{"formula": "AlI3Cl6", "sg": "C2/c", "xc": "ML-r2SCAN+rVV10", "estimated band gap Eg [eV]": 1.77}
{"formula": "BaTe2", "sg": "I4/mcm", "case": "Te-site O (O_Te)", "xc": "ML-r2SCAN+rVV10 with HSE06 band edges", "remark": "further charges may be stable", "charge-state transition level (0/-) referenced to the VBM [eV]": 0.52}